Estimates for ideal, clean interfaces

Task: estimate the ML-predicted r²SCAN+rVV10 result for P4/nmm BaHBr(001) on P-6m2 GaSe(0001).
Answer: work of separation per unit area 0.21 J/m2

Task: estimate the ML-predicted r²SCAN+rVV10 result for R32 Ni3S2(10-11) on P-1 Nb2Se9(001) (remark: this method failed a lab check: work of separation).
Answer: work of separation per unit area 0.79 J/m2

Task: estimate the ML-predicted r²SCAN+rVV10 result for ZnSe (100) deposited on MgS (100).
Answer: work of separation per unit area 0.4 J/m2

Q: What does ML-predicted r²SCAN+rVV10 give for P4/mmm TiAl(001) on P42/mnm SnO2(110) (remark: this method failed a lab check: work of separation)?
A: The work of separation per unit area is 4.03 J/m2.

Q: What does ML-predicted r²SCAN+rVV10 give for TaSe3 (10-2) deposited on YH2 (110)?
A: The work of separation per unit area is 1.83 J/m2.

Task: estimate the ML-predicted r²SCAN+rVV10 result for CrB4 (101) deposited on SrN2O6 (100) (remark: this method failed a lab check: work of separation).
Answer: work of separation per unit area 0.7 J/m2

Task: estimate the ML-predicted r²SCAN+rVV10 result for SnO2 (100) deposited on LiZnN (100).
Answer: work of separation per unit area 1.14 J/m2

Q: What does ML-predicted r²SCAN+rVV10 give for the interface between Fe (110) and TiSi-terminated Ti5Si3 (10−11) (Mn5Si3 structure) (remark: this method has passed no lab check, and failed one on pairs that react)?
A: The interface separation energy is 3.69 J/m2.